Q: What does ML-r2SCAN give for TmLiSe2 in Cm?
A: The largest harvesting figure is 0.8 GPa.

Q: What does ML-r²SCAN+rVV10 give for Sr3EuCl8 in I4/mmm?
A: The distance to the next valence band of its spin is 0.01 eV.

Task: estimate the ML-r2SCAN result for tetragonal Hf<sub>4</sub>CoMg<sub>3</sub> in #123.
Answer: interband ε2 (3 eV) 14

Q: What does ML-r2SCAN give for monoclinic La<sub>4</sub>N<sub>2</sub>Se<sub>2</sub>S in #12?
A: The hole density of states mass is 1.7 m_e.

Q: What does ML-r2SCAN give for monoclinic magnesium hexafluorozirconate in #14?
A: The hydrostatic bulk modulus is 29 GPa.

Task: estimate the ML-HSE06 result for Ba2RaWN4 in Fddd.
Answer: reflectance below the gap 0.15

Q: What does ML-r2SCAN give for monoclinic In<sub>2</sub>NiCu in #11?
A: The lowest plasmon is 12 eV.

Q: What does ML-PBEsol give for Ti15Mo6Al7 in R-3?
A: The net moment is 0.00 μB per atom.

Q: What does ML-r2SCAN give for rhombohedral La<sub>2</sub>Pd<sub>7</sub> in #166?
A: The estimated band gap with spin-orbit coupling is 0.0 eV.

Q: What does ML-r2SCAN give for orthorhombic LaY<sub>2</sub>In<sub>2</sub> in #63?
A: The states at the Fermi level is 0.71 per eV per atom.

Q: What does ML-HSE06 give for orthorhombic CuAsSe<sub>2</sub> in #33?
A: The estimated band gap with spin-orbit coupling is 0.8 eV.

Task: estimate the ML-r²SCAN+rVV10 result for orthorhombic PtGe<sub>2</sub>(110) with a cubic Ag(100) overlayer.
Answer: contact potential -0.1 eV

Task: estimate the ML-r2SCAN result for orthorhombic Tb<sub>2</sub>ZnPt<sub>4</sub>Au<sub>4</sub>C in #69.
Answer: states at Fermi level with spin-orbit coupling 0.34 per eV per atom

Q: What does ML-r2SCAN give for Sr2Zn3Ag2Ge4Au5 in Cmmm?
A: The states at Fermi level is 0.32 per eV per atom.

Q: What does ML-r²SCAN+rVV10 give for tetragonal CaIn<sub>2</sub>Te<sub>4</sub> in #125?
A: The electron mass (in the ab plane) is 0.27 m_e.

Task: estimate the ML-r²SCAN+rVV10 result for tetragonal GaSbSe<sub>4</sub> in #112.
Answer: distance to the next conduction band 1.5 eV

Q: What does ML-r2SCAN give for rhombohedral BiNb<sub>3</sub>(PO<sub>4</sub>)<sub>6</sub> in #146 (T = 300 K)?
A: The isochoric heat capacity is 1.8 MJ/(m³ K).

Task: estimate the ML-r2SCAN result for Ba2Pt4PdSn3 in P-4m2.
Answer: width of hyperbolic range 0.00 eV

Q: What does ML-r²SCAN+rVV10 shifted to the HSE06 gap give for C6H7ClINS4 in P-1, #2?
A: The onset of direct absorption at 10 per μm is 2.5 eV.

Task: estimate the ML-r²SCAN+rVV10 shifted to the HSE06 gap result for monoclinic NaErI<sub>4</sub> in #13.
Answer: birefringence at long wavelengths 0.025

Q: What does ML-r²SCAN + spin-orbit coupling give for monoclinic BaCu<sub>3</sub>O<sub>4</sub> in #10?
A: The r2SCAN gap with the coupling is 0.7 eV.

Q: What does ML-r²SCAN+rVV10 give for Fd-3m ZrW2(100) on P4/nmm ZrS(001), fit 2?
A: The contact potential is 0.7 eV.

Q: What does ML-r2SCAN give for CoCu3 in I4132?
A: The net moment is 0.03 μB per atom.

Task: estimate the ML-r²SCAN shifted to the HSE06 gap result for monoclinic SrPbCaO<sub>2</sub>Cl<sub>2</sub> in #8.
Answer: estimated onset above band gap 0.12 eV